A fitted model's guesses for real and hypothetical materials (not simulated directly).

Co(0001) on Ti2N(110) (anti-rutile structure)
functional: ML-r²SCAN+rVV10
remark: this method failed a lab check
separation work: 3.60 J m⁻²

Al (001)/NiGe (011) (MnP structure) interface
functional: ML-r²SCAN+rVV10
remark: this method failed a lab check
separation work: 2.13 J m⁻²

Cu(111) on SiO2(001) (α-cristobalite structure)
functional: ML-r²SCAN+rVV10
remark: this method failed a lab check
separation work: 1.62 J m⁻²

Au(111) on GeO2(0001) (quartz structure)
functional: ML-r²SCAN+rVV10
remark: this method failed a lab check
separation work: 0.39 J m⁻²

CuZn (110)/LaAlO3 (10−14) (rhombohedral perovskite structure) interface
functional: ML-r²SCAN+rVV10
remark: this method failed a lab check
separation work: 0.96 J m⁻²

Pd (001)/Ta2Si (101) (CuAl2 structure) interface
functional: ML-r²SCAN+rVV10
remark: this method failed a lab check
separation work: 5.02 J m⁻²

La (111)/OsB2 (110) (ruthenium diboride structure) interface
functional: ML-r²SCAN+rVV10
remark: this method failed a lab check
separation work: 3.59 J m⁻²

Ni (001)/TiSi2 (111) (C49 structure) interface
functional: ML-r²SCAN+rVV10
remark: this method failed a lab check
separation work: 4.26 J m⁻²

Zn (0001)/Ta-terminated Ta2B (001) (CuAl2 structure) interface
functional: ML-r²SCAN+rVV10
remark: this method failed a lab check
separation work: 3.36 J m⁻²

Ba (110)/MgAl2O4 (001) (spinel structure) interface
functional: ML-r²SCAN+rVV10
remark: this method failed a lab check
separation work: 0.56 J m⁻²

CuPd (110)/MgTiO3 (10−14) (ilmenite structure) interface
functional: ML-r²SCAN+rVV10
remark: this method failed a lab check
separation work: 1.07 J m⁻²

Ir (111)/Ta-terminated Ta2AlC (0001) (211 MAX structure) interface
functional: ML-r²SCAN+rVV10
remark: this method failed a lab check
separation work: 6.50 J m⁻²

In(101) on LiCl(001) (rock salt structure)
functional: ML-r²SCAN+rVV10
remark: this method failed a lab check
separation work: 0.25 J m⁻²

Cd (0001)/BaO (001) (rock salt structure) interface
functional: ML-r²SCAN+rVV10
remark: this method failed a lab check
separation work: 0.65 J m⁻²

Pd (111)/TaSi2 (0001) (C40 structure) interface
functional: ML-r²SCAN+rVV10
remark: this method failed a lab check
separation work: 4.90 J m⁻²

TiN(001) on B-ended AlB2(0001) (aluminium diboride structure)
functional: ML-r²SCAN+rVV10
remark: this method failed a lab check
separation work: 1.99 J m⁻²